Be2 Se4 Sn1 in Pnma was studied in ML-r2SCAN+rVV10, where its bulk modulus equals 51.4 GPa.